Machine-learning estimates, not calculations

TaO2 (100) (P4_2/mnm)/Na (100) (Im-3m) interface by estimated r²SCAN+rVV10 → work of separation (WoS) 0.8 J m-2